Surrogate-model predictions

With ML-estimated r2SCAN+rVV10, we obtain for P63/mmc C(0001) on P63/mmc BaAgSb(0001) (remark: this method failed a lab check: work of separation) a work of interfacial separation of 0.39 J/m^2. Calculations on the cubic LuPd(110)/MAX-phase Ti2GaN(10-11) interface with ML-estimated r2SCAN+rVV10 yield a work of interfacial separation of 2.37 J/m^2. With ML-estimated r2SCAN+rVV10, we obtain for the antiperovskite Ti3AlN(100)/orthorhombic SiS2(010) interface (remark: this method failed a lab check: work of separation) a work of interfacial separation of 1.9 J/m^2. With ML-estimated r2SCAN+rVV10, we obtain for the kagome CoSn(10-10)/tetragonal K2PdCl4(001) interface (remark: this method failed a lab check: work of separation) a work of interfacial separation of 0.32 J/m^2. With ML-estimated r2SCAN+rVV10, we obtain for the rhombohedral CaCN2(01-12)/cubic C(111) interface a work of interfacial separation of 1.47 J/m^2. With ML-estimated r2SCAN+rVV10, we obtain for Ca(111) on LaGaO3(100) (orthorhombic perovskite structure) (remark: this method failed a lab check: a work of adhesion's change between two substrates) a work of separation (WoS) of 2.01 J/m^2. Calculations on the cubic CoAl2O4(110)/rhombohedral KPrO2(10-14) interface with ML-estimated r2SCAN+rVV10 yield a work of interfacial separation of 1.16 J/m^2. Calculations on P63/mmc CuScO2(10-10) on Fm-3m AgBr(100) with ML-estimated r2SCAN+rVV10 yield a work of interfacial separation of 0.57 J/m^2. With ML-estimated r2SCAN+rVV10, we obtain for P21/m HfSe3(001) on R-3c LaAlO3(01-12) a work of interfacial separation of 0.41 J/m^2. With ML-estimated r2SCAN+rVV10, we obtain for the bcc Na(110)/cubic ScAl3(100) interface a work of interfacial separation of 1.03 J/m^2. With ML-estimated r2SCAN+rVV10, we obtain for the hexagonal TiB2(0001)/L21 Co2FeAl(111) interface a work of interfacial separation of 5.08 J/m^2. Calculations on the hexagonal WC(11-20)/orthorhombic Ag2SO4(001) interface with ML-estimated r2SCAN+rVV10 (remark: this method failed a lab check: work of separation) yield a work of interfacial separation of 2.22 J/m^2. With ML-estimated r2SCAN+rVV10, we obtain for the β-ThCl4(101)/β-PbF2(110) interface a work of interfacial separation of 0.56 J/m^2. Calculations on Pm-3m NdCd(110) on P63/mmc Dy(10-10) with ML-estimated r2SCAN+rVV10 yield a work of interfacial separation of 1.85 J/m^2. With ML-estimated r2SCAN+rVV10, we obtain for the tetragonal PdHg(101)/tetragonal KAlF4(001) interface (remark: this method failed a lab check: work of separation) a work of interfacial separation of 0.23 J/m^2. Calculations on the interface between Pt(111) and NbSi2(11−21) with ML-estimated r2SCAN+rVV10 (remark: this method has passed no lab check, and failed one on pairs that react) yield a work of separation (WoS) of 4.74 J/m^2.